Approximate values from a learned model for possibly hypothetical materials

1. Ta(111)/ML GaTe contact: ML-r²SCAN+rVV10 unrelaxed work of separation 4.3 J/m²
2. Zn0.75Mg0.25Te/Zn0.375Mg0.625Se0.375Te0.625 on InAs(001): ML-HSE06+SOC (remark: this method failed a lab check) electron barrier from the first layer into the second -0.2 eV
3. Hf2AlC in P-3m1, Al and C on each other's sites, charge: 0: ML-r²SCAN energy to exchange two nearby atoms 4.0 eV
4. Tb5GeSi2 in R3: ML-r²SCAN shear modulus 39 GPa
5. Ni2Ag6OF10 in P-4m2: ML-r²SCAN+U formation energy -1.4 eV per atom
6. Cs4Rb2PrYF12 in Fm-3m: ML-r²SCAN hole mass 8 m_e
7. P63/mmc Hf(10-10)/C2/c Bi2Se3O10(110): ML-r²SCAN+rVV10 (remark: this method failed a lab check) work of separation 5.6 J/m²
8. interface of Ga0.375Al0.625As with GaSb on a (110) GaAs substrate: ML-HSE06+SOC (remark: this method failed a lab check) electron barrier from the first layer into the second -0.2 eV